Calculated results with some random noise added

At the approximate HSE06 level, Ca on Ga's site next to Li on Ga's site in wurtzite GaN (remark: the host may rearrange around Ca_Ga–Li_Ga(0)) shows a binding energy, neutral complex from neutral partners of 1.41 eV. At the approximate HSE06 level, interstitial O beside Nb substituting for Hf in monoclinic HfO2 shows a binding energy with pair and constituents neutral of 1.04 eV. According to approximate HSE06, a nearest-neighbor pair of substitutional N on the O sublattice and a N_O substitution in monoclinic ZrO2 has a ε(+1/-2) referenced to the valence band edge of 2.3 eV. According to approximate HSE06, the 1NN complex of one Ga atom in place of a host Si atom with C substituting for Si in 4H-SiC has a stabilization energy of the pair in C_Si(0) + Ga_Si(0) → C_Si–Ga_Si(0) of 0.14 eV. At the approximate r2SCAN level, C migration by the interstitial mechanism in Al2O3 in R-3c (corundum, charge +4) (remark: r2SCAN's barrier changed by +0.65 eV from the smaller supercell to the larger, so it may not be converged in the cell's size) shows a migration barrier (in all three dimensions) of 4.23 eV.